Estimated by a model fitted to DFT

According to estimated r2SCAN+rVV10, P21/m NbSe3(001) on Fm-3m LaH2(110) has a work of separation of 1.73 J/m².
At the estimated r2SCAN+rVV10 level, hexagonal NbSe2(0001)/cubic InSb(111)A (remark: this method failed a lab check: work of separation) shows a work of separation of 0.52 J/m².
At the estimated r2SCAN+rVV10 level, cubic PbS(100)/trigonal MgI2(0001) shows a work of separation of 0.23 J/m².
At the estimated r2SCAN+rVV10 level, cubic ScB12(110)/hexagonal HfB2(10-11) shows a work of separation of 3.89 J/m².